{"formula": "LiTl2IrI6", "sg": "P-3m1", "xc": "ML-r2SCAN+rVV10", "hole mass parallel to the c-axis [mₑ]": 1.66}
{"formula": "BaTcH9", "sg": "P63/mmc", "xc": "ML-r2SCAN", "hole mass parallel to the c-axis [mₑ]": 0.90}
{"formula": "Li2AgAsS4", "sg": "I-4", "xc": "ML-r2SCAN", "hole mass parallel to the c-axis [mₑ]": 1.55}
{"formula": "BaAu2F8", "sg": "I422", "xc": "ML-r2SCAN", "hole mass parallel to the c-axis [mₑ]": 8.8}
{"formula": "Na4AlInH12Os2", "sg": "Fdd2", "xc": "ML-r2SCAN", "hole mass parallel to the c-axis [mₑ]": 4.4}
{"formula": "RbLiMo3Se10", "sg": "Pnma", "xc": "ML-r2SCAN", "hole mass parallel to the c-axis [mₑ]": 4.0}
{"formula": "C2H3AuN4P", "sg": "P21/c", "xc": "ML-r2SCAN+rVV10", "hole mass parallel to the c-axis [mₑ]": 0.85}
{"formula": "Cu2MgUS4", "sg": "I-42m", "xc": "ML-r2SCAN", "hole mass parallel to the c-axis [mₑ]": 4.3}
{"formula": "CsLi2BiBr6", "sg": "R3", "xc": "ML-r2SCAN+rVV10", "hole mass parallel to the c-axis [mₑ]": 8.9}
{"formula": "KNaTeBr6", "sg": "P312", "xc": "ML-r2SCAN+rVV10", "hole mass parallel to the c-axis [mₑ]": 5.5}
{"formula": "MgSi3B2C13", "sg": "C2/c", "xc": "ML-r2SCAN", "hole mass parallel to the c-axis [mₑ]": 0.75}
{"formula": "ScSiO2N", "sg": "I-4m2", "xc": "ML-r2SCAN", "hole mass parallel to the c-axis [mₑ]": 2.19}